At the ML-r2SCAN level, Bi3AlZr18Hf3Sb2 in No. 129 shows an unscreened plasma frequency of 2.81 eV. According to ML-r2SCAN, Pd8Yb3Ba in No. 187 has an unscreened plasma frequency of 2.06 eV. According to ML-r2SCAN, AgBi4S2 in No. 63 has an unscreened plasma frequency of 2.85 eV. At the ML-r2SCAN+U level, Pt3Ni5Mn2N20 in No. 65 shows an unscreened plasma frequency of 1.98 eV. At the ML-r2SCAN level, PdBaGe4 in No. 191 shows an unscreened plasma frequency of 4.97 eV. At the ML-r2SCAN level, Al12Zn3Pd in No. 123 shows an unscreened plasma frequency of 8.94 eV. According to ML-r2SCAN, Mn5Ga10Fe5Ag8Pd12 in P4mm has an unscreened plasma frequency of 4.33 eV. At the ML-r2SCAN level, CaMgF5 in No. 123 shows an unscreened plasma frequency of 1.65 eV. According to ML-r2SCAN, Ag4ScCa3 in No. 123 has an unscreened plasma frequency of 5.08 eV. At the ML-r2SCAN level, MgScGe in No. 146 shows an unscreened plasma frequency of 2.01 eV. At the ML-r2SCAN level, PaCs2Te3O12 in No. 166 shows an unscreened plasma frequency of 1.99 eV. At the ML-r2SCAN level, Al3Pd5Mg2 in No. 91 shows an unscreened plasma frequency of 5.63 eV. At the ML-r2SCAN level, TaOsP in F-43m shows an unscreened plasma frequency of 2.25 eV. According to ML-r2SCAN, Ta4Ti2O3C3 in C2/c has an unscreened plasma frequency of 4.05 eV. At the ML-r2SCAN level, GaNb8AsS16 in No. 8 shows an unscreened plasma frequency of 1.33 eV. According to ML-r2SCAN, V3Ta5 in No. 140 has a plasma energy ħω_p (r2SCAN) of 2.67 eV. At the ML-r2SCAN level, SrPd9Ta2 in No. 20 shows an unscreened plasma frequency of 2.54 eV. At the ML-r2SCAN level, NiGaSc3ZrEr3 in No. 71 shows an unscreened plasma frequency of 2.13 eV. According to ML-r2SCAN, Al2Ni4NbV in No. 123 has an unscreened plasma frequency of 3.19 eV. At the ML-r2SCAN, from the Fermi surface level, Y5SbSe4 in No. 71 shows a direction-averaged plasma frequency of 5.10 eV. According to ML-r2SCAN, PtV2F in No. 160 has an unscreened plasma frequency of 3.90 eV. At the ML-r2SCAN level, Ag5Pd4Sm in No. 123 shows an unscreened plasma frequency of 4.49 eV. According to ML-r2SCAN, Ir2Co13 in No. 2 has an unscreened plasma frequency of 4.85 eV. According to ML-r2SCAN, AlGeP in No. 189 has an unscreened plasma frequency of 1.30 eV.